{"compound": "Fe4O5(1 3 1) slab", "space_group": "Cmcm, no. 63", "method": "ML-r2SCAN+U+rVV10", "ionization energy [eV]": 4.89}
{"compound": "MgSb2O2(PO4)2(0 1 1) slab", "space_group": "P1, no. 1", "method": "ML-DFT-r2SCAN", "ionization energy [eV]": 7.26}
{"compound": "LiGaC", "space_group": "R-3m", "system": "(0001) surface", "method": "ML-r2SCAN+rVV10", "ionization energy [eV]": 2.67}
{"compound": "Th5H5N3S3(1 0 -1) slab", "space_group": "C2/c, no. 15", "method": "ML-r2SCAN+rVV10", "ionization energy [eV]": 5.22}
{"compound": "diphosphorus triselenide (P2Se3)", "space_group": "P2/c, no. 13", "system": "(0 0 1) facet", "method": "ML-r2SCAN+rVV10", "ionization energy [eV]": 5.58}
{"compound": "Mg2Ni3O6(1 0 -1) slab", "space_group": "C2/m, no. 12", "method": "ML-DFT-r2SCAN", "ionization energy [eV]": 5.03}
{"compound": "Sr2AgBiS4(0 1 0) slab", "space_group": "P2/m, no. 10", "method": "ML-r2SCAN+rVV10", "ionization energy [eV]": 4.39}
{"compound": "NbSb3O7", "space_group": "P-1", "system": "(001) surface", "method": "ML-r2SCAN+rVV10", "ionization energy [eV]": 5.93}